Surrogate-model predictions

theta-Al2O3 in C2/m, Mn on Al's site next to Sr on Al's site
functional: ML-predicted HSE06
E_bind (energy released on pairing) for Mn_Al′ + Sr_Al′ → (Mn_Al-Sr_Al)′′: -0.47 eV